Estimates, from a fitted model

Columns: ML-estimated elastic constant C44 [GPa]; ML-estimated thermal conductivity [W/(m K)]; ML-estimated melting point [K]
cubic HfPd$_{2}$ (space group Fd$\bar{3}$m) is 70, 16.2, 1961
LiMnBrO$_{4}$ is 22.8, 1.96, 925
CrCoPd is 112, 25.1, 1543
Mn0.3Pd0.7 (space group Fm-3m) is 86, 36.1, 1606
cubic GaRu$_{3}$ (space group Pm$\bar{3}$m) is 116, 15.6, 1715
Ge$_{3}$W$_{5}$ is 89, 8.8, 2096
ScOsNi$_{5}$ is 81, 24.3, 1695
Ag$_{0.82}$Au$_{0.18}$ is 46.5, 314, 1180
V$_{5}$GeB$_{2}$ is 172, 28.6, 2342
Eu2Cu5 is 24.0, 34.8, 1000
ScV$_{2}$ is 23.7, 14.7, 1597
TiC$_{0.672}$Zr$_{0.288}$ is 73, 29.3, 2436
Y2Tl is 34.4, 5.4, 1661
zirconium monoiodide is 24.9, 2.64, 1497
V$_{3}$As$_{7}$ is 88, 4.69, 1469
F$_{2}$ is 1.66, 2.33, 78.0